Provenance: each value below was estimated by a machine-learned model emulating the named method, and none was calculated or measured. Some random noise has been added.

The predicted bulk-to-interface segregation energy for the ZrC (rock salt)/Si(110) interface with Be occupying one Si site (remark: an idealized interface), using ML-r2SCAN, is -2.57 eV.
Our ML-r2SCAN estimate of the segregation energy (best interface site versus semiconductor bulk, negative values favour pile-up) for B at a site normally held by Si at the Nb3Au2/SiGe(110) interface (remark: an idealized interface) is -1.4 eV.
The entry for the Zr interstitial at the boundary between Si(001) and a film of Hf3Si2 (U3Si2 type) (remark: an idealized interface) records the ML-r2SCAN segregation energy per dopant atom as -2.3 eV.
The predicted segregation energy (final minus initial energy as the dopant leaves the semiconductor interior for the best interface site) for interstitial Nb in the interfacial region of Mg (hcp)/Ge(001) (remark: an idealized interface), using ML-r2SCAN, is -1.6 eV.
In the ML-r2SCAN description of one N atom in place of a host Si atom at the plane of contact between NbC and Si(001) (remark: an idealized interface), the segregation energy (negative when the best interface site is more stable than a site inside the semiconductor) is -2.4 eV.
Applied to an interface between CaBi2 and Si(001) containing Sb occupying one Si site (remark: an idealized interface), ML-r2SCAN gives the interface segregation energy as -1.6 eV.
The ML-r2SCAN data give the bulk-to-interface transfer energy (dopant energy at the best interface site minus that in the semiconductor) for one As atom in place of a host Ge atom at the plane of contact between Hf and Ge(110) (remark: an idealized interface) as -1.19 eV.
Applied to an interface between amorphous Y0.8Ta0.2O1.7 and SiGe3(001) containing B at an interstitial site (remark: an idealized interface; a learned potential made the glass), ML-r2SCAN gives the best-site segregation energy as -2.71 eV.
Result for an interstitial O atom at the boundary between Si(001) and a film of Cu2As (relaxed from COD 1527863) (remark: an idealized interface), ML-r2SCAN level, solute segregation energy (energy with the dopant at its preferred interface site less that with it in the semiconductor): about -0.3 eV.
ML-r2SCAN solute segregation energy (energy with the dopant at its preferred interface site less that with it in the semiconductor) for substitutional B located at the Si(111)/ScSi boundary (remark: an idealized interface): -0.6 eV.
The value we adopt for the ML-r2SCAN segregation energy (minimum dopant energy over interface sites minus its energy within the semiconductor) of one Zn atom in place of a host Si atom at the interface of Si(001) with an overlayer of TiPdGe (relaxed from COD 8102974) (remark: an idealized interface) is about -1.6 eV.
For a system consisting of Sn at a site normally held by Ge at the plane of contact between V3Si and Ge(001) (remark: an idealized interface), the ML-r2SCAN interfacial segregation energy (energy at the preferred interface site, taking the semiconductor interior as zero) is -0.4 eV.
In this work, the interface segregation energy for Al substituting for Si at the interface of Si(110) with an overlayer of V (bcc) (remark: an idealized interface) at the ML-r2SCAN level is -1.43 eV.
With the ML-r2SCAN functional, the interface segregation energy for interstitial Ta in the interfacial region of VCoSi (relaxed from COD 8102916)/Si(111) (remark: an idealized interface) works out to -2.4 eV.
Going by ML-r2SCAN, the best-site segregation energy (interface minus semiconductor interior) for Se on a host lattice site at an interface site in the GdSi2/Si(110) stack (remark: an idealized interface) should be -3.71 eV.
Density functional theory with ML-r2SCAN puts the interfacial segregation energy (energy at the preferred interface site, taking the semiconductor interior as zero) for an interstitial Ti atom at the amorphous Ti0.8B0.2O1.63N0.18/SiGe(001) interface (remark: an idealized interface; a learned potential made the glass) at -3.0 eV.
